# Values estimated by a neural network for possibly hypothetical materials

Q: What does ML-r²SCAN give for BaAgAuV₂ in I4̄m2, #119?
A: The Im ε_inter at ħω = 2 eV is 16.1.

Q: What does ML-r²SCAN give for YPt₅Sn₂ in Immm, #71?
A: The Im ε_inter at ħω = 2 eV is 21.0.

Task: estimate the ML-r²SCAN result for Y₄PtZn₃ in P4/mmm, #123.
Answer: Im ε_inter at ħω = 2 eV 14.1

Q: What does ML-r²SCAN give for Sr₂Ce₂Ge₄Ir₁₁Rh₃ in Amm2, #38?
A: The Im ε_inter at ħω = 2 eV is 25.7.

Q: What does ML-r²SCAN give for Mo3Rh2Pt2 in P-1?
A: The Im ε_inter at ħω = 2 eV is 40.0.

Q: What does ML-r²SCAN give for Mn2SiBi in R-3m?
A: The Im ε_inter at ħω = 2 eV is 19.0.

Task: estimate the ML-r²SCAN result for La4MgTiZn2Ni3Ir7 in P4/mmm.
Answer: Im ε_inter at ħω = 2 eV 23.7

Task: estimate the ML-r²SCAN result for CaRhIn₃Sn in Pmma, #51.
Answer: Im ε_inter at ħω = 2 eV 31.7

Q: What does ML-r²SCAN give for Pd₃S₄ in Fd3̄m, #227?
A: The Im ε_inter at ħω = 2 eV is 21.5.

Q: What does ML-r²SCAN give for Ba₂MnIn in P4/mmm, #123?
A: The Im ε_inter at ħω = 2 eV is 11.3.

Task: estimate the ML-r²SCAN result for Sc₃Al₂Fe₃MoPt in R3, #146.
Answer: Im ε_inter at ħω = 2 eV 22.2

Task: estimate the ML-r²SCAN result for Ce5Sn3P in P63/mcm.
Answer: Im ε_inter at ħω = 2 eV 17.0

Q: What does ML-r²SCAN give for Sr₄MgNb₂ in R3̄m, #166?
A: The Im ε_inter at ħω = 2 eV is 11.1.

Q: What does ML-r²SCAN give for Pt₃Ir in Pm3̄n, #223?
A: The Im ε_inter at ħω = 2 eV is 24.2.

Task: estimate the ML-r²SCAN result for Y₂Ni₅InB₂ in P4/mbm, #127.
Answer: Im ε_inter at ħω = 2 eV 15.1

Task: estimate the ML-r²SCAN result for Co₅Zn₆ in Immm, #71.
Answer: Im ε_inter at ħω = 2 eV 16.7